Surrogate-model predictions for materials that may not exist

[ML-r²SCAN] PdCo₂₄Mn₇ (No. 221): K0 = 180 GPa
[ML-r2SCAN+rVV10] GaSbSiS2 (P63mc): K0 = 34 GPa
[ML-r2SCAN+rVV10] Be₃ZnTe₄ (No. 146): K0 = 58 GPa
[ML-r2SCAN+rVV10] ZnMgSi₂B₃As₇ (No. 1): K0 = 95 GPa